Surrogate-model predictions

Al on Hf's site next to interstitial Na in monoclinic HfO2 [P21/c] was studied in estimated DFT-HSE06, where its binding energy (positive if they attract) (Al_Hf(-1) + Na_i(+1) → Al_Hf–Na_i(0)) equals 1.06 eV.
Within surrogate DFT-r2SCAN, interstitial Si (Siᵢ) diffusion in GaN [No. 186] (wurtzite, neutral) is found to have a migration barrier of 1.23 eV.
The P-C pair (P_Si–Cᵢ) in alpha-quartz SiO₂ [No. 154] was studied in estimated DFT-HSE06, where its binding energy (positive if they attract) (P_Si(+1) + C_i(-2) → P_Si–C_i(-1)) equals 3.65 eV.
Within ML-predicted DFT-HSE06, O on Si's site next to Sb on Si's site in 3C-SiC [F-43m] is found to have a binding energy (positive if they attract) (O_Si(0) + Sb_Si(+1) → O_Si–Sb_Si(+1)) of 0.8 eV.
Within surrogate DFT-HSE06, Nb migration by the vacancy mechanism in In2O3 [Ia-3] (bixbyite, on In's site, paired with a vacancy of In, charge -2) is found to have a migration barrier of 2.88 eV.
The Cd-Li pair (Cd_Hf–Liᵢ) in HfZrO₄ [No. 7] (chemically ordered alloy) was studied in ML-DFT-HSE06, where its binding energy (positive if they attract) (Cd_Hf(-1) + Li_i(+1) → Cd_Hf–Li_i(0)) equals 0.56 eV.
Within ML-estimated DFT-HSE06, P on O's site next to P on Zr's site in monoclinic ZrO2 [P21/c] is found to have a binding energy (positive if they attract) (P_O(-1) + P_Zr(+1) → P_O–P_Zr(0)) of 2.04 eV.
Within estimated DFT-HSE06, Cd migration by the interstitial mechanism in Al2O3 [R-3c] (corundum, charge 0) is found to have a migration barrier of 1.28 eV.